Estimates, from a fitted model

For each compound: ML-estimated thermal conductivity λ [W/(m K)]; ML-estimated Debye temperature [K]; ML-estimated maximum zone-centre phonon frequency [cm⁻¹]
Fe1.96Mg0.04SiO4 2.97, 510, 950
CuSr3Bi3 1.51, 180, 160
Cs3Sb2I6Cl3 0.276, 120, 230
Hf3Fe3Sb4 4.33, 290, 250
Cu3BiS4 1.79, 240, 320
Y2BeSiAs4 3.53, 320, 510
ZnGeSb2 (I-42d, tetragonal) 7.1, 260, 240
Ba0.93Sr0.07LiF3 2.77, 400, 400
Yb0.012MgSiPr0.008N2O0.03 17.3, 860, 1000
NaAl0.9Ga0.1Si3O8 2.23, 520, 1200
CsSr2I5 0.53, 110, 130
Li2S4In3Se3Bi 0.91, 220, 360
Co2Ge3 11.1, 380, 320
Mg(YTe2)2 1.77, 190, 230
Zr3Ti4O14 3.62, 610, 810
BiSbSe2O 0.98, 180, 430
TlBrO4 1.38, 180, 830
GeInS3 1.89, 230, 410
Rb3BaDy3Cr2S10 0.98, 260, 350
Sr3Mg2NiC4O14 2.29, 490, 1500
MgSe3Zn2 (Cc, monoclinic) 4.40, 260, 300
Ce3Pd3Sb4 1.51, 240, 200
AgPSe2 0.76, 180, 400
TiAgGe2 (R3m) 17.2, 340, 270
LiScBi 4.18, 250, 330
ZnN 8.2, 450, 700
Zn1.3Cd1.7P2 2.20, 260, 310
K9Al3Cd3As2P6 1.26, 240, 400
GaRhF6 4.17, 390, 640
MgBa(SiO3)2 2.54, 470, 1100
MnTi2O5 (Cmcm, orthorhombic) 3.89, 580, 750
PrSbS2O (P4/nmm, tetragonal) 1.83, 250, 480